# Values estimated by a neural network (not simulated directly)

Q: What does ML-r²SCAN+rVV10 give for glassy Al$_5$C$_{64}$H$_{31}$ (2.459 g/cm3) (remark: a learned potential made the glass)?
A: The formation energy relative to the pure elements is 0.30 eV atom⁻¹.

Task: estimate the ML-r2SCAN result for amorphous Fe51B40C9 (remark: a learned potential made the glass).
Answer: formation energy relative to the pure elements 0.08 eV atom⁻¹